Surrogate-model predictions

Task: estimate the ML-predicted r2SCAN+rVV10 result for a Ti (0001) coating on TiAl-terminated Ti3AlN (111) (remark: this method has passed no lab check, and failed one on pairs that react).
Answer: work of separation 4.35 J/m²

Task: estimate the ML-predicted r2SCAN+rVV10 result for a La (001) coating on Nb2O5 (110) (remark: this method failed a lab check: a work of adhesion's change between two substrates).
Answer: work of separation 2.66 J/m²

Q: What does ML-predicted r2SCAN+rVV10 give for Pnma PtSi(100) on Imma MgB7(001) (remark: this method failed a lab check: work of separation)?
A: The work of separation is 3.46 J/m².

Task: estimate the ML-predicted r2SCAN+rVV10 result for tetragonal Mo5Ge3 (101)/tetragonal Sr3SiO5 (110) (remark: this method failed a lab check: work of separation).
Answer: work of separation 1.41 J/m²

Task: estimate the ML-predicted r2SCAN+rVV10 result for cubic Pd16S7 (110)/SiC (110) [F-43m] (remark: this method failed a lab check: work of separation).
Answer: work of separation 3.07 J/m²

Task: estimate the ML-predicted r2SCAN+rVV10 result for hexagonal Ti (10-10)/cubic Ni (111).
Answer: work of separation 5.21 J/m²

Task: estimate the ML-predicted r2SCAN+rVV10 result for orthorhombic Ti2Se (110)/monoclinic ZnV2O6 (001) (remark: this method failed a lab check: work of separation).
Answer: work of separation 3.06 J/m²

Task: estimate the ML-predicted r2SCAN+rVV10 result for tetragonal NbRu (101)/orthorhombic W2C (111).
Answer: work of separation 4.71 J/m²